Machine-learning estimates, not calculations

Formula; Functional; Remark; Result
cubic LaPt2(111)/rhombohedral B13C2(0001); ML-predicted r2SCAN+rVV10; -; work of separation per unit area 4.2 J/m²
cubic LaS(100)/rhombohedral KTbS2(0001); ML-predicted r2SCAN+rVV10; this method failed a lab check: work of separation; work of separation per unit area 0.2 J/m²
rhombohedral GeTe(11-20)/cubic BaF2(110); ML-predicted r2SCAN+rVV10; -; work of separation per unit area 0.3 J/m²
Fd-3m YRh2(100) on P4/nmm PrSF(001); ML-predicted r2SCAN+rVV10; this method failed a lab check: work of separation; work of separation per unit area 1.8 J/m²
fcc Au(100)/chalcopyrite AgAlTe2(101); ML-predicted r2SCAN+rVV10; this method failed a lab check: work of separation; work of separation per unit area 1.3 J/m²
CoAl(110)–BaO(001) interface; ML-predicted r2SCAN+rVV10; this method failed a lab check: a work of adhesion's change between two substrates; interface separation energy 0.7 J/m²
Pm-3m Ti3AlN(110) on Im-3m Mo(100); ML-predicted r2SCAN+rVV10; -; work of separation per unit area 4.9 J/m²
monoclinic Pd7Se2(001)/rhombohedral MoS2(0001); ML-predicted r2SCAN+rVV10; this method failed a lab check: work of separation; work of separation per unit area 0.7 J/m²
Im-3m W(100) on I4/mcm V5Si3(110); ML-predicted r2SCAN+rVV10; -; work of separation per unit area 6.4 J/m²
Pm-3n Nb3Au(111) on P42/mnm TaO2(100); ML-predicted r2SCAN+rVV10; -; work of separation per unit area 2.5 J/m²
rhombohedral Al2O3(01-12)/tetragonal K2PdCl4(001); ML-predicted r2SCAN+rVV10; -; work of separation per unit area 0.4 J/m²
antifluorite Na2O(111)/tetragonal CuInSe2(101); ML-predicted r2SCAN+rVV10; -; work of separation per unit area 0.4 J/m²
rock-salt ThP(100)/tetragonal CuAl2(110); ML-predicted r2SCAN+rVV10; -; work of separation per unit area 1.9 J/m²
1T-PtTe2(0001)/CsCl-type NdZn(111); ML-predicted r2SCAN+rVV10; -; work of separation per unit area 2 J/m²
cubic SrHg(100)/tetragonal Zr5Te4(110); ML-predicted r2SCAN+rVV10; -; work of separation per unit area 1.1 J/m²
Ni(001) on BaO(001) (rock salt structure); ML-predicted r2SCAN+rVV10; this method failed a lab check: a work of adhesion's change between two substrates; interface separation energy 1.1 J/m²
monoclinic Ni3Sn4(100)/tetragonal BiOCl(001); ML-predicted r2SCAN+rVV10; this method failed a lab check: work of separation; work of separation per unit area 0.9 J/m²
P63/mmc Ru(10-10) on P63/mmc Re(0001); ML-predicted r2SCAN+rVV10; -; work of separation per unit area 5.9 J/m²
orthorhombic As2O5(100)/tetragonal RbN3(001); ML-predicted r2SCAN+rVV10; -; work of separation per unit area 1 J/m²
cubic Fe4N(111)/tetragonal Zr2Ni(110); ML-predicted r2SCAN+rVV10; -; work of separation per unit area 4.6 J/m²
P21/m MoTe2(001) on R-3m RbTmS2(0001); ML-predicted r2SCAN+rVV10; this method failed a lab check: work of separation; work of separation per unit area 0.3 J/m²
hexagonal AlB2(0001)/cubic AuZn(111); ML-predicted r2SCAN+rVV10; -; work of separation per unit area 2.3 J/m²
L12 VIr3(110)/monoclinic In6S7(101); ML-predicted r2SCAN+rVV10; this method failed a lab check: work of separation; work of separation per unit area 2.6 J/m²
hexagonal Ru2B3(10-12)/cubic LaMg(100); ML-predicted r2SCAN+rVV10; -; work of separation per unit area 3.6 J/m²
fcc Cu(100)/cubic ZnSe2(110); ML-predicted r2SCAN+rVV10; this method failed a lab check: work of separation; work of separation per unit area 1.9 J/m²
Pa-3 CuS2(100) on Pa-3 RuS2(100); ML-predicted r2SCAN+rVV10; this method failed a lab check: work of separation; work of separation per unit area 1.3 J/m²
P63/mmc La(0001) on R-3m RbNdSe2(10-11); ML-predicted r2SCAN+rVV10; this method failed a lab check: work of separation; work of separation per unit area 1 J/m²
P-3m1 Sc2C(0001) on Ibam SiS2(100); ML-predicted r2SCAN+rVV10; this method failed a lab check: work of separation; work of separation per unit area 1.4 J/m²
I41/a BaMoO4(101) on P-3m1 MgI2(0001); ML-predicted r2SCAN+rVV10; -; work of separation per unit area 0.2 J/m²
La(001) on B-ended W2B(001) (CuAl2 structure); ML-predicted r2SCAN+rVV10; this method has passed no lab check, and failed one on pairs that react; interface separation energy 3.1 J/m²
hexagonal LaZn5(10-10)/orthorhombic Bi2GeO5(110); ML-predicted r2SCAN+rVV10; this method failed a lab check: work of separation; work of separation per unit area 2.3 J/m²
body-centered tetragonal In(110)/cubic MnSe(100); ML-predicted r2SCAN+rVV10; this method failed a lab check: work of separation; work of separation per unit area 0.7 J/m²